Surrogate-model predictions for possibly hypothetical materials (not first-principles results):

When Cu(001) on ScPO4(100) (zircon structure) is calculated with ML-r2SCAN+rVV10 (remark: this method failed a lab check), the contact angle (CA) is 130 deg.
We ran ML-r2SCAN+rVV10 on BiOCl (001)/Rh2S3 (001), fit 2 and found that its dipole-induced potential shift at the interface is -0.46 eV.
When the In0.125Ga0.875As0.625P0.375–In0.1875Al0.3125Ga0.5P heterointerface on a (001) Si0.78125Ge0.21875 substrate is calculated with ML-HSE06 with spin–orbit coupling, the estimated band gap E_g of the first layer is 1.44 eV.
When CaZn(CO3)2 (R-3) is calculated with ML-DFT-HSE06, the n is 1.68.
We ran ML-DD-RSH-CAM on substitutional N on the O site (NO) in SnSe2O6 (P21/c, No. 14) (remark: further charges may be stable) and found that its charge-state transition level (0/-1) under the CBM is 3.20 eV.
We ran ML-DFT-r2SCAN on NiTi4Ge (P1, No. 1) and found that its D(E_F) is 0.80 per eV per atom.
When Ba3HfTa4O15 (P4/mbm) is calculated with ML-DFT-HSE06, the estimated E_g^dir (with SOC) is 3.94 eV.
When RbGd2H2Pt5Se4S2 (P-43m) is calculated with ML-DFT-r2SCAN, the negative ratio of transverse to axial strain is 0.362.